These calculated values have been blurred a little, so none is exact.

Our approximate r2SCAN estimate of the 3D migration energy barrier E_m for interstitial H (Hᵢ) diffusion in rock-salt tantalum monocarbide is 0.34 eV.
For the migration barrier in the (0 0 1) plane of interstitial Fe (Feᵢ) diffusion in bulk 2H-tungsten disulphide (1+ charge state, unpaired electrons: 3), approximate r2SCAN yields 0.6 eV.
Density functional theory with approximate HSE06 puts the migration barrier in the (0 0 1) plane for interstitial K (Kᵢ) diffusion in hexagonal lanthana (1+ charge state) at about 0.90 eV.
Question: For interstitial N (Nᵢ) diffusion in tetragonal STO (1- charge state), what is the 3D migration energy barrier E_m in approximate HSE06? Answer: about 1.16 eV.
Approximate r2SCAN puts the E_m along [0 0 1] for interstitial Ga (Gaᵢ) diffusion in β-silicon nitride (1+ charge state) at about 0.31 eV.
Note that the approximate HSE06 3D migration energy barrier E_m for interstitial Cl (Clᵢ) diffusion in rock-salt magnesia (1+ charge state) is 2.38 eV.
